Output of a DFT surrogate for possibly hypothetical materials.

Ca$_2$MnNb$_2$O$_8$ in C2/c, No. 15 | ML-r²SCAN+U | largest atomic moment: 4.2 μB
CuAuCrO$_5$ in Cmme, No. 67 | ML-r2SCAN | largest atomic moment: 0.65 μB
Y$_4$TaCo$_3$Si$_5$ in P$\bar{3}$1m, No. 162 | ML-r2SCAN | largest atomic moment: 0.79 μB
Ac$_7$Fe$_8$ReO$_{32}$ in P1, No. 1 | ML-r2SCAN | largest atomic moment: 3.55 μB
Na$_8$Li$_8$Ca$_7$NiO$_{16}$ in Cm, No. 8 | ML-r2SCAN | largest atomic moment: 1.60 μB
NiGe$_2$O$_5$ in Pmn2$_1$, No. 31 | ML-r²SCAN+U | largest atomic moment: 1.69 μB
U$_2$Ni$_3$In in P6$_3$/mmc, No. 194 | ML-r2SCAN | largest atomic moment: 1.96 μB
Nb4W2CoAl in R-3m | ML-r2SCAN | largest atomic moment: 1.61 μB